Machine-learning estimates, not calculations

When a nearest-neighbor pair of an extra, interstitial F atom and a V_Hf vacancy in HfZrO4 (Pc) (an ordered alloy) is calculated with surrogate HSE06, the binding energy (positive if they attract) (v_Hf(-4) + F_i(-1) → v_Hf–F_i(-5)) is 0.33 eV.
We ran estimated HSE06 on a fluorine interstitial paired with interstitial sodium in alpha-quartz SiO2 and found that its charge-neutral pair binding energy is 6.76 eV.
We ran ML-estimated HSE06 on Te at a site normally held by N in the first coordination shell of K substituting for Si in β-Si3N4 and found that its binding energy (Fermi level at the conduction band's bottom) is 0.62 eV.
We ran estimated HSE06 on a nearest-neighbor pair of Zr substituting for B and As at a B site in cubic BAs (F-43m) (remark: shallow levels aren't counted) and found that its +2/+1 level below the conduction band minimum is 1.05 eV.